Machine-learning estimates, not calculations

According to ML-predicted r2SCAN+rVV10, RuO2(110) grown on cubic C(100) (remark: this method failed a lab check: work of separation) has a work of separation of 3.33 J/m². At the ML-predicted r2SCAN+rVV10 level, C-terminated antiperovskite-structured Ti3AlC(111) covered by Rh(111) (remark: this method has passed no lab check, and failed one on pairs that react) shows a work of separation of 5.38 J/m². At the ML-predicted r2SCAN+rVV10 level, YPd3(110) grown on ZrN(100) shows a work of separation of 2.6 J/m². At the ML-predicted r2SCAN+rVV10 level, Cmcm SrSn(001) on I4/mcm TlInTe2(211) (remark: this method failed a lab check: work of separation) shows a work of separation of 0.83 J/m². According to ML-predicted r2SCAN+rVV10, Ni2B(110) grown on ScTe(10-13) has a work of separation of 3.21 J/m². According to ML-predicted r2SCAN+rVV10, ZrW2(110) grown on HgIn(11-20) has a work of separation of 3.22 J/m². According to ML-predicted r2SCAN+rVV10, Ag(111) grown on PrOI(001) (remark: this method failed a lab check: work of separation) has a work of separation of 0.33 J/m². According to ML-predicted r2SCAN+rVV10, BaAg5(0001) grown on SrSn(001) has a work of separation of 1.27 J/m². At the ML-predicted r2SCAN+rVV10 level, Pm-3m Ti3InN(110) on Pa-3 PtP2(100) (remark: this method failed a lab check: work of separation) shows a work of separation of 3.9 J/m². According to ML-predicted r2SCAN+rVV10, monoclinic Al2O3(100) grown on Ba3Nb2O8(01-15) has a work of separation of 1.14 J/m². According to ML-predicted r2SCAN+rVV10, P-3m1 Tm2O2S(0001) on Fdd2 PtF4(110) has a work of separation of 1.14 J/m². According to ML-predicted r2SCAN+rVV10, Ir(100) grown on LuMg(111) has a work of separation of 4.87 J/m². According to ML-predicted r2SCAN+rVV10, LaCuO3(01-12) grown on GdScO3(001) (remark: this method failed a lab check: work of separation) has a work of separation of 2.82 J/m². According to ML-predicted r2SCAN+rVV10, Cu2CdGeTe4(001) grown on KCl(110) has a work of separation of 0.34 J/m². At the ML-predicted r2SCAN+rVV10 level, NdCd(100) grown on TiAl(001) shows a work of separation of 2.8 J/m². According to ML-predicted r2SCAN+rVV10, Nb(100) grown on trigonal SiO2(01-11) (remark: this method failed a lab check: work of separation) has a work of separation of 2.74 J/m². According to ML-predicted r2SCAN+rVV10, I4/mcm Hf2Si(101) on I4/mmm Gd2BiO2(103) has a work of separation of 2.33 J/m². According to ML-predicted r2SCAN+rVV10, MgAu(100) grown on Mg(10-11) has a work of separation of 2.18 J/m². At the ML-predicted r2SCAN+rVV10 level, Cu(100) grown on SrHfO3(010) (remark: this method failed a lab check: work of separation) shows a work of separation of 1.36 J/m². At the ML-predicted r2SCAN+rVV10 level, B13C2(0001) grown on monoclinic MoO2(100) shows a work of separation of 3.34 J/m². According to ML-predicted r2SCAN+rVV10, IrGe(001) grown on PtSn2(111) has a work of separation of 1.76 J/m². At the ML-predicted r2SCAN+rVV10 level, VNi3(001) grown on Co2B(101) shows a work of separation of 5.65 J/m². According to ML-predicted r2SCAN+rVV10, P-6m2 ZrTe(10-11) on Pnma BaBr2(100) (remark: this method failed a lab check: work of separation) has a work of separation of 0.9 J/m². At the ML-predicted r2SCAN+rVV10 level, BeTe(110) grown on AlInAs2(100) [zincblende (110)] shows a work of separation of 1.47 J/m².